# Values estimated by a neural network

[ML-r²SCAN] CaRh2GeSi [I4mm]: imaginary part of the dielectric constant due to interband transitions at 3 eV = 10.3
[ML-r²SCAN] ScTaTiMnAg2 [Fm-3m]: total DOS at the Fermi energy calculated with SOC = 0.631 per eV per atom